TaN(10-11) (P-6m2) on top of ThCl4(101); ML-r2SCAN+rVV10 (remark: this method failed a lab check); interface separation energy 1.4 J/m2
Fm-3m Na2Se(110) on C2/c BiVO4(010); ML-r2SCAN+rVV10 (remark: this method failed a lab check); interface separation energy 0.7 J/m2
Pd(100) on top of Sr3Ti2O7(001); ML-r2SCAN+rVV10 (remark: this method failed a lab check); interface separation energy 1.2 J/m2
P6/mmm VB2(10-11) on Immm Sr2PdO3(001); ML-r2SCAN+rVV10 (remark: this method failed a lab check); interface separation energy 0.9 J/m2
PdF4(100) on top of RbSmSe2(10-11); ML-r2SCAN+rVV10 (remark: this method failed a lab check); interface separation energy 2.0 J/m2
Nb(111) on top of InGaN2(010) [wurtzite (10-10)]; ML-r2SCAN+rVV10 (remark: this method failed a lab check); interface separation energy 3.5 J/m2
P21/m MoTe2(001) on F-43m BeSe(110); ML-r2SCAN+rVV10 (remark: this method failed a lab check); interface separation energy 0.2 J/m2
TaAs2(20-1) on top of Bi4Te3(01-15); ML-r2SCAN+rVV10 (remark: this method failed a lab check); interface separation energy 0.9 J/m2
SrRuO3(010) on top of Cu2HgSiS4(010); ML-r2SCAN+rVV10 (remark: this method failed a lab check); interface separation energy 1.0 J/m2
P63/mmc Tm(0001) on R-3m SnSb2Te4(0001); ML-r2SCAN+rVV10 (remark: this method failed a lab check); interface separation energy 2.0 J/m2
Fm-3m NbN(100) on P4/nmm NdOBr(001); ML-r2SCAN+rVV10 (remark: this method failed a lab check); interface separation energy 0.4 J/m2
ZrSiSe(001) on top of MgRh2O4(100); ML-r2SCAN+rVV10 (remark: this method failed a lab check); interface separation energy 1.5 J/m2